# A fitted model's guesses for known or invented materials

monolayer GaSe supported on ZrTe₂ by ML-r2SCAN+rVV10 => work of separation without relaxation 0.2 J m⁻²
NbIn in contact with a-HfSiO₄ by ML-DFT (r2SCAN) (remark: a learned potential made the glass) => ideal work of separation with unrelaxed surfaces 0.4 J m⁻²
VYN₂ in Pnma, (100)-oriented surface by ML-DFT (r2SCAN) => WF 3.5 eV
amorphous Te72Ta11Bi9Hf8 oxide by ML-r2SCAN+rVV10 (remark: a learned potential made the glass) => formation energy E_f -1.6 eV/atom
Hf10Cr5P6 in Pnma by ML-DFT (PBEsol) => shear elastic modulus 96 GPa
Zr7ZnN8 in Cc, (001) surface by an ML model of the study of adsorption in HSE06 (starting from r2SCAN's structures) => E_ads(F) from HSE06 -1.6 eV
Sc3RuC4 on 6H-SiC(0001) by ML-DFT (r2SCAN) => interfacial energy 1.5 J m⁻²
cubic La (100)/PrAlO₃ (011̄2) by ML-r2SCAN+rVV10 (remark: this method failed a lab check) => work of separation W_sep 1.9 J m⁻²
monolayer α-In₂Se₃ (octahedral In down) supported on Ca₂N by ML-r2SCAN+rVV10 => work of separation without relaxation 2.8 J m⁻²
Hf4NiCuSb2 in I-42m by ML-DFT (r2SCAN) => shear elastic modulus 60 GPa
ZrGe₂ (zirconium digermanide) in Cmcm, neutral Ge vacancy defect, μ_Ge at the Ge-rich limit by ML-DFT (r2SCAN) => ΔE_f 0.9 eV
Cs₆SeBr₄ in R3̄c by ML-r2SCAN+rVV10 => shear elastic modulus 6 GPa
AlAg₃La₃ in Cmmm, (131)-oriented surface by ML-DFT (r2SCAN) => r2SCAN E_ad(H₂O) -0.9 eV
Mg2AlHg2Pt5 in I4/mmm by ML-PBEsol with spin–orbit coupling => electron-phonon resistivity at 300 K 9 μΩ cm
Mg30ZnVO32 in P4/mmm by ML-r2SCAN+U+rVV10 => K_0 174 GPa
Sn (tin) in Fd3̄m, dilute Co dopant by ML-DFT (r2SCAN) => impurity solution energy relative to its pure element 2.1 eV
Ir₃Zn₃Mn₂ in P4₂/mmc, (110)-oriented surface by ML-DFT (r2SCAN) => WF 4.4 eV
Na₂S (110)/InPO₄ (112) interface by ML-r2SCAN+rVV10 with HSE06 band edges => valence band offset of Na₂S with respect to InPO₄ 1.6 eV
YHgHf2N2 in Pmm2, neutral N vacancy, N-rich by ML-DFT (r2SCAN) => ΔE_f 4.4 eV
monolayer MoS2 on TaS2 by ML-r2SCAN+rVV10 => work of separation without relaxation 0.3 J m⁻²
Ti₃SiC₂ (0001)/Sr (0001) by ML-r2SCAN+rVV10 (remark: this method failed a lab check) => work of separation W_sep 2.2 J m⁻²
RbAg2CeSb2 in P-3m1 by ML-DFT (r2SCAN) => effective hole mass 0.7 m₀
Al₄FeTh in Cmcm, (011)-oriented surface by ML-DFT (r2SCAN) => WF 3.8 eV
interface of GaSb with AlGaSb (Al fraction 0.875) on In₀.₅Al₀.₅As₀.₅₆₂₅P₀.₄₃₇₅(001) by ML-HSE06 with spin–orbit coupling (remark: this method failed a lab check) => valence band offset of GaSb with respect to Al₀.₈₇₅Ga₀.₁₂₅Sb 0.4 eV
monolayer HfSe₂ supported on Pd (111) by ML-r2SCAN+rVV10 with HSE06 band edges (remark: this method failed a lab check) => barrier height Φ_Bn 0.4 eV
Hf₄BaS₈ in R3̄m by ML-DFT (r2SCAN) => shear elastic modulus 27 GPa
ordered Cs₂Se₁.₅S₁.₅ in P2₁/m, (111̄)-oriented surface by ML-r2SCAN+rVV10 => surface energy 0.3 J m⁻²
NiTi3N4 in I4/mmm by ML-DFT (PBEsol) => electron-phonon resistivity at 300 K 40 μΩ cm
BiIn₅Sr₅ in P6̄m2 by ML-DFT (r2SCAN) => K_0 33 GPa
TaHgF₆ in P1̄ by ML-r2SCAN+rVV10 => K_0 19 GPa
In2Zn2Te5 in C2/c by ML-DFT (r2SCAN) => predicted electronic band gap 1.0 eV
In₂ZnAg₂Se₅ in Cm, Ag vacancy defect, at the allowed chemical potentials that minimize its formation energy by ML-r2SCAN with HSE06 band edges (remark: further charges may be stable) => formation energy ΔE_f with the Fermi level at the center of the bandgap 0.2 eV